Neural-network predictions.

ML-r2SCAN+U run on KCe5Mn4P4O23 in C2/m, at 300 K finished: lattice thermal conductivity κ_pure of isotopically pure material = 1.8 W/(m K)